Surrogate-model predictions

SiC (P63mc), Cd migration by the vacancy mechanism, 4H, on Si's site, paired with a vacancy of Si, charge +1
functional: ML-estimated r²SCAN
migration barrier: 4.21 eV

θ-Al2O3 (C2/m), Al-vacancy-assisted migration of Al-site Mn, charge state -2
functional: ML-estimated r²SCAN
migration barrier: 2.77 eV

rutile SnO2 (P4_2/mnm), diffusion of interstitial vanadium, charge state +5
functional: ML-estimated r²SCAN
migration barrier: 0.65 eV

zinc-blende GaSb (F-43m), diffusion of interstitial B, charge state 0
functional: surrogate r²SCAN
migration barrier: 0.79 eV

CdTe (F-43m), C migration by the interstitial mechanism, zinc-blende, charge +2
functional: ML-r²SCAN
migration barrier: 0.8 eV

C (Fd-3m), Pd migration by the interstitial mechanism, diamond-cubic, charge +1
functional: ML-estimated r²SCAN
migration barrier: 2.66 eV

rhombohedral LaAlO3 (R-3c), diffusion of interstitial Ca, charge state +2
functional: ML-r²SCAN
migration barrier: 1.49 eV

rutile GeO2 (P4_2/mnm), diffusion of interstitial Sb, charge state +1
functional: ML-predicted r²SCAN
migration barrier: 1.03 eV

diamond-cubic Ge (Fd-3m), Ge-vacancy-assisted migration of Ge-site Cl, charge state -1
functional: estimated r²SCAN
migration barrier: 1.65 eV

diamond-cubic Si (Fd-3m), diffusion of interstitial Fe, charge state +2
functional: surrogate r²SCAN
migration barrier: 0.73 eV

monoclinic ZrO2 (P2_1/c), Zr-vacancy-assisted migration of Zr-site Be, charge state -6
functional: ML-r²SCAN
migration barrier: 1.85 eV

zinc-blende GaAs (F-43m), Ga-vacancy-assisted migration of Ga-site Nb, charge state -1
functional: ML-HSE
migration barrier: 2.09 eV

InP (F-43m), C migration by the vacancy mechanism, zinc-blende, on P's site, paired with a vacancy of P, charge 0
functional: ML-estimated r²SCAN
migration barrier: 2.12 eV

fluorite-type CoSi2 (Fm-3m), Co-vacancy-assisted migration of Co-site Cr
functional: surrogate r²SCAN
migration barrier: 2.57 eV